Q: What does ML-HSE06 give for K5OIBr2 (Immm, No. 71)?
A: The estimated electronic band gap is 2.31 eV.

Q: What does an ML model of a learned potential give for amorphous Y0.55Ga0.45O1.091N0.273?
A: The density ρ is 4.81 g/cc.